Surrogate-model predictions

Crystal & Symmetry & System & Theory & Migration barrier [eV] \\
\hline
AlAs & F-43m & Si migration by the vacancy mechanism, zinc-blende, on As's site, paired with a vacancy of As, charge -2 & surrogate HSE06 & 2.7 \\
NiSi & Pnma & Vac$_\text{Si}$-mediated O$_\text{Si}$ diffusion, orthorhombic & ML-predicted r²SCAN & 1.45 \\
ordered Si$_{0.5}$Ge$_{0.5}$ & F$\bar{4}$3m & migration of the O interstitial, ordered zinc-blende, q = -2 & ML-predicted r²SCAN & 1.78 \\
ZrO$_{2}$ & P4$_{2}$/nmc & migration of the Mn interstitial, tetragonal, q = +3 & surrogate r²SCAN & 1.72 \\
Al$_{2}$O$_{3}$ & R$\bar{3}$c & migration of the Zn interstitial, corundum, q = 0 & ML-r²SCAN & 1.32 \\
ZnSe & F$\bar{4}$3m & migration of the Ge interstitial, zinc-blende, q = 0 & surrogate HSE06 & 0.68 \\
Sc$_{2}$O$_{3}$ & Ia$\bar{3}$ & migration of the Br interstitial, bixbyite, q = -1 & ML-r²SCAN & 1.69 \\
Cu$_{2}$O & Pn$\bar{3}$m & migration of the Sb interstitial, cuprite, q = +1 & ML-r²SCAN & 0.5 \\
HfO2 & Pca21 & Bi migration by the interstitial mechanism, polar orthorhombic, charge +3 & ML-estimated r²SCAN & 2.14 \\
Si & Fd$\bar{3}$m & Vac$_\text{Si}$-mediated Li$_\text{Si}$ diffusion, diamond-cubic, q = 0 & ML-r²SCAN & 1.5 \\
ZrN & Fm$\bar{3}$m & Vac$_\text{N}$-mediated Mn$_\text{N}$ diffusion, rock-salt & estimated r²SCAN & 3.76 \\
Ge & Fd$\bar{3}$m & migration of the Ga interstitial, diamond-cubic, q = 0 & estimated r²SCAN & 0.86 \\
SrTiO3 & I4/mcm & In migration by the interstitial mechanism, tetragonal, charge +1 & ML-estimated r²SCAN & 0.97 \\
SiO$_{2}$ & P3$_{2}$21 & Vac$_\text{O}$-mediated F$_\text{O}$ diffusion, α-quartz, q = +3 & ML-HSE06 & 3.47 \\
HfSiO$_{4}$ & I4$_{1}$/amd & migration of the Ti interstitial, zircon-type, q = 0 & ML-predicted r²SCAN & 0.67 \\
YOF & R$\bar{3}$m & migration of the Ta interstitial, rhombohedral, q = +5 & surrogate HSE06 & 2.34 \\